Surrogate-model predictions

According to ML-predicted r2SCAN+rVV10, a monoclinic Sr2Ru3O10(10-1)/cubic Ba2MgWO6(100) junction (remark: this method failed a lab check: work of separation) has an interfacial work of separation of 1.5 J/m2. At the ML-predicted r2SCAN+rVV10 level, a cubic GaP(100)/monoclinic Bi2In4S9(001) junction shows an interfacial work of separation of 0.8 J/m2. At the ML-predicted r2SCAN+rVV10 level, a trigonal Ag2F(10-10)/monoclinic Ni3Sn4(001) junction shows an interfacial work of separation of 1.7 J/m2. According to ML-predicted r2SCAN+rVV10, a bcc Cr(110)/monoclinic Ga4GeO8(001) junction (remark: this method failed a lab check: work of separation) has an interfacial work of separation of 3.4 J/m2. At the ML-predicted r2SCAN+rVV10 level, a monoclinic TaTe2(20-1)/trigonal NiTe2(0001) junction shows an interfacial work of separation of 0.4 J/m2. At the ML-predicted r2SCAN+rVV10 level, an orthorhombic TlF3(101)/cubic C(110) junction shows an interfacial work of separation of 1.5 J/m2. According to ML-predicted r2SCAN+rVV10, an Al3Sc(111) coating on GeO2(0001) (quartz type) (remark: this method failed a lab check: a work of adhesion's change between two substrates) has an interfacial work of separation of 0.6 J/m2. At the ML-predicted r2SCAN+rVV10 level, a cubic LaPd3(100)/cubic LiBr(100) junction (remark: this method failed a lab check: work of separation) shows an interfacial work of separation of 0.6 J/m2. At the ML-predicted r2SCAN+rVV10 level, P6/mmm LaZn5(10-10) on I4/mmm In(001) shows an interfacial work of separation of 1.8 J/m2. At the ML-predicted r2SCAN+rVV10 level, an orthorhombic CuSe2(010)/orthorhombic RuSb2(110) junction (remark: this method failed a lab check: work of separation) shows an interfacial work of separation of 1 J/m2. At the ML-predicted r2SCAN+rVV10 level, Fd-3m YIr2(100) on P6/mmm YCo5(10-10) shows an interfacial work of separation of 4 J/m2. According to ML-predicted r2SCAN+rVV10, a Pt(001) coating on anti-rutile-type Ti2N(101) (remark: this method has passed no lab check, and failed one on pairs that react) has an interfacial work of separation of 4.7 J/m2. According to ML-predicted r2SCAN+rVV10, an Ag(001) coating on Co2Si-type Ni2Si(210) (remark: this method has passed no lab check, and failed one on pairs that react) has an interfacial work of separation of 2.4 J/m2. At the ML-predicted r2SCAN+rVV10 level, R-3m B6As(10-11) on P21 HfZrO4(001) [ferroelectric hafnia (100)] shows an interfacial work of separation of 2.3 J/m2. According to ML-predicted r2SCAN+rVV10, R-3m As(0001) on R-3c IrF3(0001) (remark: this method failed a lab check: work of separation) has an interfacial work of separation of 1.3 J/m2. According to ML-predicted r2SCAN+rVV10, P63/mmc PtSn(10-11) on I-42d ZnSnP2(110) (remark: this method failed a lab check: work of separation) has an interfacial work of separation of 1.7 J/m2.